Calculated results with some random noise added

approximate HSE06 run on zinc-blende GaAs (space group F-43m), complex of a boron atom occupying a gallium site and sulfur substituting for arsenic finished: binding energy (Fermi level at mid-gap) = 0.05 eV